Values estimated by a neural network for materials that may not exist (not calculations).

Calculations on a neutral S vacancy in Mg₅S₉ (#2) (S-rich) with ML-DFT (r2SCAN) yield a formation energy of 0.37 eV. With an ML model of a dielectric-dependent hybrid+SOC, we obtain for β-Al0.75Ga1.25O3/β-Al1.5In0.25Ga0.25O3 on β-Al0.5Ga1.5O3(001) (remark: this method failed a lab check) an electron barrier from the first layer into the second of 0.22 eV. With ML-r²SCAN+rVV10 with HSE06 band edges, we obtain for P4/mmm FeNi(100) on P21/c GeS2(001) (remark: this method failed a lab check) an electron barrier of 1.73 eV. With ML-r²SCAN+rVV10 with HSE06 band edges, we obtain for P6₃/mmc Pt₂Si₃(101̄0)/Pm3̄m PbTiO₃(100) (remark: this method failed a lab check) an electron barrier of 0.29 eV.